Task: estimate the ML-HSE06 result for a Se-on-Ge antisite defect (SeGe) in Al4GeSe7 in Pc, monoclinic (remark: further charges may be stable).
Answer: (+/0) defect level above the top of the valence band 0.60 eV

Task: estimate the ML-r²SCAN and r²SCAN+rVV10 result for Cs2La2S5 in R-3m, rhombohedral.
Answer: static k value 10.5

Q: What does ML-r²SCAN+rVV10 with HSE06 band edges give for F-43m ZnS(110) contacted by Fm-3m Rh(111) (remark: this method failed a lab check)?
A: The electron barrier height is 1.22 eV.

Task: estimate the ML-r²SCAN+rVV10 with HSE06 band edges result for NaCl(110) covered by Pb(001).
Answer: electron barrier height 2.81 eV

Task: estimate the ML-r2SCAN result for the interface between Ni2P and CdSe(0001).
Answer: interfacial energy γ 0.91 J/m2

Q: What does ML-r2SCAN give for the Y4Ru2Cu (01-18) surface in R-3m, rhombohedral?
A: The surface formation energy is 1.15 J/m2.

Q: What does ML-HSE06 give for B11Br9N3 in P-1, triclinic?
A: The predicted E_gap is 3.03 eV.

Task: estimate the ML-r2SCAN result for Y2Mg5Zr2In11 in Pnma, orthorhombic.
Answer: intraband plasma frequency 3.13 eV

Q: What does ML-HSE06 give for the CsNiBr3 (30-31) surface in P63/mmc, hexagonal (from the bulk band edges)?
A: The VBM depth below vacuum is 6.91 eV.

Task: estimate the ML-HSE06 + SOC result for the CdTe–Hg0.6875Zn0.0625Cd0.25Te heterointerface, strained to CdS0.5Te0.5 (001) (remark: this method failed a lab check).
Answer: conduction band offset ΔE_c (positive if lower in CdTe) -0.80 eV

Q: What does ML-r2SCAN give for crystalline IrAl on amorphous Al2O3 with 7 O/nm² between them (remark: a learned potential made the glass)?
A: The unrelaxed work of separation is 3.07 J/m2.

Q: What does ML-r2SCAN give for a dilute solid solution of chromium in Au?
A: The impurity solution energy relative to its pure element is -0.25 eV.

Task: estimate the ML-r²SCAN with HSE06 band edges result for the interface between TiPt8 and Si(111) (remark: this method failed a lab check).
Answer: electron barrier height 0.69 eV

Q: What does ML-r2SCAN give for Ti6Ir5Ge in C2/m, monoclinic?
A: The intraband plasma frequency is 2.42 eV.

Task: estimate the ML-r2SCAN result for the Mn3CoGe2 (001) surface in Cm, monoclinic.
Answer: surface formation energy 1.11 J/m2

Task: estimate the ML-r²SCAN+rVV10 with HSE06 band edges result for a Sn substitutional on As (SnAs) in ordered Mg0.5Cd0.5GeAs2 in I-4, tetragonal (remark: further charges may be stable).
Answer: (0/-) defect level above the top of the valence band 0.53 eV

Task: estimate the ML-HSE06 result for Hf2PdZnGe2 in Pmc21, orthorhombic.
Answer: predicted E_gap 0.00 eV

Task: estimate the ML-HSE06 result for MgTeSe4 in C2/m, monoclinic.
Answer: predicted E_gap 0.09 eV

Task: estimate the ML-r²SCAN with HSE06's shift result for amorphous Sb20Ge8Te51S21 (remark: a learned potential made the glass; this method failed a lab check).
Answer: predicted Tauc-plot optical bandgap 0.78 eV

Q: What does ML-r2SCAN give for BaRh2Si in Fm-3m, cubic?
A: The predicted E_gap is 0.00 eV.

Q: What does ML-r²SCAN+rVV10 give for amorphous Si70Al22La8 oxide (remark: a learned potential made the glass)?
A: The energy of formation ΔE_f is -3.07 eV/atom.

Q: What does ML-r²SCAN+rVV10 and HSE06 give for Ba5La2Mg6Sb10 in Cmce?
A: The optical dielectric constant is 10.5.

Task: estimate the ML-r2SCAN result for the CaSiAl2O6 (101) surface in P-1, triclinic.
Answer: surface formation energy 1.12 J/m2

Q: What does ML-HSE06 give for ZnRh2SiS6 in Imm2, orthorhombic?
A: The optical dielectric constant is 8.8.